Approximate values from a learned model for possibly hypothetical materials (not simulated directly).

50.9Al2O3-34.3La2O3-14.8SiO2 glass (mol%) by ML-r2SCAN with HSE06's shift (remark: a learned potential made the glass; this method failed a lab check) => predicted Eg (Tauc) 5.99 eV
Si10Ge5BC16(0001) surface in P-3m1 by ML-r²SCAN => workfunction 5.29 eV
Sc3TiCo4 in Im-3m by ML-r²SCAN => intraband plasma frequency 4.25 eV
radium copper thorium selenide Ra2Cu4ThSe6 in P2_1/c by ML-r²SCAN => effective mass of holes 1.34 m_e
intermetallic Ta4Al4Zn5W in P2_1/c by ML-r²SCAN => predicted band gap 0.00 eV
intermetallic Zr2V2CrFe in Pm by ML-r²SCAN => predicted band gap 0.00 eV
Y2Pt3Ga5 in Cmc21 by ML-GGA-PBEsol => shear modulus of elasticity 41.6 GPa
intermetallic LuFe2Al10(150) surface in Cmcm by ML-r²SCAN => workfunction 4.18 eV
BaAgSb (10-12)/AlNbO4 (001) heterojunction by ML-r2SCAN+rVV10 with HSE06 band edges => valence band offset of BaAgSb with respect to AlNbO4 4.92 eV
barium calcium aluminum oxide BaCaAl2O5 in P4/mmm, (101) facet by ML-r2SCAN+U => ionization energy 4.80 eV
hafnium molybdenum oxide HfMoO5 in P4/n by ML-HSE => predicted band gap 3.84 eV
Zn2Si2AsP3 in C2, Li atom occupying a Zn lattice site (LiZn) by ML-HSE (remark: further charges may be stable) => transition level ε(0/-) measured from the VBM 0.02 eV